Machine-learning estimates, not calculations

At the surrogate HSE level, a defect pair of an O antisite on the Hf site and a substitutional In impurity at the Hf site (O_{Hf}–In_{Hf}) in baddeleyite-type HfO2 shows a complex binding energy (In_{Hf}′ + O_{Hf}• ⇌ (In_{Hf}–O_{Hf})×, energy cost of separating the pair) of 0.53 eV.
At the ML-estimated HSE level, a defect pair of the K interstitial and a substitutional vanadium impurity at the Si site in 4H-SiC in P6_3mc, no. 186 (remark: shallow levels aren't counted) shows a donor level (+/0) above Ev of 1.46 eV.